Estimates from a network trained on simulations for materials that may not exist (not first-principles results):

Calculations on Fm-3m BaO(100) on R-3m RbErS2(10-11) with ML-r²SCAN+rVV10 with HSE06 band edges (remark: 4f levels left out) yield a valence band offset (film relative to the substrate) of 1.55 eV.

Calculations on the (10-1) surface of Zr3SnO8 (P2) with ML-RPBE yield an E_ads of CO (RPBE) of -0.65 eV.

With ML-r²SCAN+rVV10 with HSE06 band edges, we obtain for the Hg(Zn) defect in Ba9Mg3ZnHg3O16 (P-43m, No. 215) (optimal growth conditions for forming the defect) (remark: further charges may be stable) a formation energy (EF = Eg/2) of 0.12 eV.

With ML-r²SCAN+rVV10, we obtain for a SrBi2Ta2O9(100)/NbB(111) stack (remark: this method failed a lab check) an interface separation energy of 2.97 J m-2.

Calculations on ML InSe/Sb(0001) with ML-r²SCAN+rVV10 yield a Wad (unrelaxed) of 0.23 J m-2.

Calculations on Cd2SeTe(110) covered by Mo2N with ML-DFT (r2SCAN) yield an interface energy E_int of 1.16 J m-2.

With ML-r²SCAN, quasi-harmonic to first order, we obtain for La2RhPdAu (P2_1/m, No. 11) an αV/3 at room temperature (r2SCAN) of 11.6 ppm/°C.

With ML-DFT (r2SCAN), we obtain for Mn4CrSb3O13 (R3m) a lattice contribution to the thermal conductivity at room temperature (directional average, single isotope per element, r2SCAN + BTE) of 4.4 W m⁻¹ K⁻¹.

With ML-r²SCAN+rVV10, we obtain for the neutral Va(In) defect in BiIn3Sb4 (P-43m, No. 215) (μ_In at the In-rich limit) a ΔEf of 2.02 eV.

With ML-hybrid DFT (HSE06), we obtain for K2CaMgP2 (P-1, No. 2) a predicted energy band gap of 2.16 eV.

Calculations on Ag85P15 amorphous alloy (at.%) with ML-r²SCAN+rVV10 (remark: a learned potential made the glass) yield a ΔEf of 0.13 eV per atom.

With ML-DFT (r2SCAN), we obtain for YSc10GaSeS10 (P4mm) (remark: without LO-TO splitting) a maximum zone-center phonon frequency (no LO-TO splitting) of 348 1/cm.